Surrogate-model predictions for known or invented materials (not simulated directly):

AlAs0.8125P0.1875/GaP on AlP0.9375Sb0.0625(001) was studied in ML-HSE06 + spin-orbit coupling (remark: this method failed a lab check), where its hole barrier from the first layer into the second equals -0.13 eV.
Within ML-HSE06 + spin-orbit coupling, In0.9375Al0.0625As0.1875P0.8125/Ge on GaAs(110) (remark: this method failed a lab check) is found to have a hole barrier from the first layer into the second of -0.69 eV.
Within ML-HSE06 + spin-orbit coupling, In0.25Ga0.75Sb/InAs0.625P0.375 on GaSb(001) (remark: this method failed a lab check) is found to have a hole barrier from the first layer into the second of 0.74 eV.
the junction between ZnTe₀.₃₁₂₅Se₀.₆₈₇₅ and AlAs, strained to GaAs (001) was studied in ML-HSE06 + spin-orbit coupling (remark: this method failed a lab check), where its hole barrier from the first layer into the second equals 0.15 eV.
Al0.5Ga0.5Sb/In0.9375Ga0.0625As0.125P0.875 on InP(001) was studied in ML-HSE06 + spin-orbit coupling (remark: this method failed a lab check), where its hole barrier from the first layer into the second equals 1.02 eV.
the junction between Cd₀.₈₁₂₅Zn₀.₁₈₇₅Te and Zn₀.₃₇₅Cd₀.₂₅Mg₀.₃₇₅S₀.₁₂₅Se₀.₈₇₅, strained to CdTe (110) was studied in ML-HSE06 + spin-orbit coupling (remark: this method failed a lab check), where its hole barrier from the first layer into the second equals 0.63 eV.
Within ML-HSE06 + spin-orbit coupling, the junction between MgSe₀.₄₃₇₅S₀.₅₆₂₅ and Al₀.₀₆₂₅Ga₀.₉₃₇₅As₀.₇₅Sb₀.₂₅, strained to In₀.₂₅Al₀.₇₅As (001) (remark: this method failed a lab check) is found to have a hole barrier from the first layer into the second of -2.32 eV.
Within ML-HSE06 + spin-orbit coupling, the junction between Al₀.₀₆₂₅In₀.₉₃₇₅As and Cd₀.₉₃₇₅Hg₀.₀₆₂₅Se, strained to In₀.₂₅Al₀.₇₅Sb (001) (remark: this method failed a lab check) is found to have a hole barrier from the first layer into the second of 0.70 eV.
Within ML-HSE06 + spin-orbit coupling, the junction between InP and In₀.₂₅Ga₀.₇₅As₀.₃₇₅Sb₀.₆₂₅, strained to InAs₀.₈₁₂₅Sb₀.₁₈₇₅ (001) (remark: this method failed a lab check) is found to have a hole barrier from the first layer into the second of -0.66 eV.
the junction between ZnTe and Al₀.₁₈₇₅In₀.₈₁₂₅P, strained to InP (001) was studied in ML-HSE06 + spin-orbit coupling (remark: this method failed a lab check), where its hole barrier from the first layer into the second equals 0.60 eV.
InAs0.875Sb0.125/In0.75Al0.25P0.3125Sb0.6875 on InP(001) was studied in ML-HSE06 + spin-orbit coupling (remark: this method failed a lab check), where its hole barrier from the first layer into the second equals -0.32 eV.
Within ML-HSE06 + spin-orbit coupling, In0.5625Al0.4375As0.1875P0.75Sb0.0625/Ge on GaAs(001) (remark: this method failed a lab check) is found to have a hole barrier from the first layer into the second of -0.84 eV.